Machine-learning estimates, not calculations

| formula | functional | remark | result |
|---|---|---|---|
| cerium(111)–lanthanum phosphate (001) interface | ML-predicted r2SCAN+rVV10 | this method failed a lab check: a work of adhesion's change between two substrates | interfacial cleavage energy 1.25 J/m² |
| rhenium(0001)–corundum-structured indium oxide (011̄2) interface | ML-predicted r2SCAN+rVV10 | this method failed a lab check: a work of adhesion's change between two substrates | interfacial cleavage energy 2.24 J/m² |
| Fm3̄m aluminum(110)/P6/mmm vanadium diboride (101̄2) | ML-predicted r2SCAN+rVV10 | - | work of separation (WoS) 3.14 J/m² |
| lanthanum(001)–niobium nitride (001) interface | ML-predicted r2SCAN+rVV10 | this method has passed no lab check, and failed one on pairs that react | interfacial cleavage energy 1.98 J/m² |
| R-3m HgIn(01-12) on Fd-3m Ge(100) | ML-predicted r2SCAN+rVV10 | this method failed a lab check: work of separation | work of separation (WoS) 1.36 J/m² |
| Pnma platinum monogermanide (001)/Pnma NdRhO₃(001) | ML-predicted r2SCAN+rVV10 | this method failed a lab check: work of separation | work of separation (WoS) 2.12 J/m² |
| Pm3̄m MgPd(111)/P2₁/m zirconium tritelluride (001) | ML-predicted r2SCAN+rVV10 | - | work of separation (WoS) 1.35 J/m² |
| Pm3̄m NbRh₃(110)/P4̄m2 InGaP₂(100) [zincblende (110)] | ML-predicted r2SCAN+rVV10 | this method failed a lab check: work of separation | work of separation (WoS) 3.91 J/m² |
| P6/mmm niobium diboride (112̄0)/Fm3̄m niobium nitride (100) | ML-predicted r2SCAN+rVV10 | - | work of separation (WoS) 2.63 J/m² |
| C2/m Ni₃Sn₄(100)/Pnma TcP₃(100) | ML-predicted r2SCAN+rVV10 | this method failed a lab check: work of separation | work of separation (WoS) 2.73 J/m² |
| Imma BaAg₂(112)/Pm3̄m YZn(110) | ML-predicted r2SCAN+rVV10 | - | work of separation (WoS) 1.65 J/m² |
| P63/mmc Hf(0001) on P6/mmm La10Si8O3(10-10) | ML-predicted r2SCAN+rVV10 | - | work of separation (WoS) 2.72 J/m² |
| P6₃/mmc cadmium(101̄1)/P6/mmm BaAg₅(112̄1) | ML-predicted r2SCAN+rVV10 | - | work of separation (WoS) 1.73 J/m² |
| I4/mmm tungsten disilicide (110)/I4/mmm TiGa₃(101) | ML-predicted r2SCAN+rVV10 | - | work of separation (WoS) 3.22 J/m² |
| P4/mmm MnGa(001)/P4/mmm platinum manganese (001) | ML-predicted r2SCAN+rVV10 | - | work of separation (WoS) 4.27 J/m² |
| P6̄m2 tungsten carbide (112̄0)/Fd3̄m germanium(110) | ML-predicted r2SCAN+rVV10 | this method failed a lab check: work of separation | work of separation (WoS) 3.09 J/m² |
| Cmcm chromium monoboride (010)/P2₁/c Ag₂SiS₃(001) | ML-predicted r2SCAN+rVV10 | this method failed a lab check: work of separation | work of separation (WoS) 2.07 J/m² |
| Pa3̄ ruthenium ditelluride (100)/I4/mmm Ca₄P₂O(001) | ML-predicted r2SCAN+rVV10 | - | work of separation (WoS) 0.57 J/m² |
| Pmn2₁ tungsten ditelluride (001)/I4₁/a BaAu₂O₄(112) | ML-predicted r2SCAN+rVV10 | this method failed a lab check: work of separation | work of separation (WoS) 1.03 J/m² |
| gold(111)–tungsten disilicide (001) interface | ML-predicted r2SCAN+rVV10 | this method has passed no lab check, and failed one on pairs that react | interfacial cleavage energy 2.58 J/m² |
| P6₃/mmc cobalt(0001)/Pm3̄m MgPd(111) | ML-predicted r2SCAN+rVV10 | - | work of separation (WoS) 2.83 J/m² |
| Sb(0001) on O-ended PtCoO2(0001) (delafossite structure) | ML-predicted r2SCAN+rVV10 | this method has passed no lab check, and failed one on pairs that react | interfacial cleavage energy 1.45 J/m² |
| P4/mbm Ta₃B₂(100)/P6₃mc cadmium sulfide (101̄0) | ML-predicted r2SCAN+rVV10 | this method failed a lab check: work of separation | work of separation (WoS) 2.12 J/m² |
| P4/nmm lanthanum oxybromide (001)/Pnnm ruthenium diphosphide (101) | ML-predicted r2SCAN+rVV10 | - | work of separation (WoS) 0.49 J/m² |
| Ir(001) on BN(110) (zinc blende structure) | ML-predicted r2SCAN+rVV10 | this method failed its lab check | interfacial cleavage energy 2.48 J/m² |
| I4/mmm barium orthostannate (001)/Fm3̄m lithium chloride (100) | ML-predicted r2SCAN+rVV10 | - | work of separation (WoS) 0.35 J/m² |
| Pbam Ru₅Si₃(110)/Fd3̄m silicon(100) | ML-predicted r2SCAN+rVV10 | this method failed a lab check: work of separation | work of separation (WoS) 4.09 J/m² |
| P6₃/mmc Ti₂GaN(0001)/R3̄ chromium triiodide (0001) | ML-predicted r2SCAN+rVV10 | this method failed a lab check: work of separation | work of separation (WoS) 1.79 J/m² |
| R-3m RbNdO2(0001) on F-43m BP(111)B | ML-predicted r2SCAN+rVV10 | - | work of separation (WoS) 0.71 J/m² |
| Fm3̄m silver(100)/P6₃/mmc scandium monotelluride (101̄0) | ML-predicted r2SCAN+rVV10 | - | work of separation (WoS) 0.8 J/m² |
| Fd3̄m LaRh₂(111)/Pm3̄m RbHgF₃(110) | ML-predicted r2SCAN+rVV10 | this method failed a lab check: work of separation | work of separation (WoS) 3.11 J/m² |
| R3̄m sodium bifluoride (011̄2)/P3₂21 silica(101̄0) | ML-predicted r2SCAN+rVV10 | - | work of separation (WoS) 2.55 J/m² |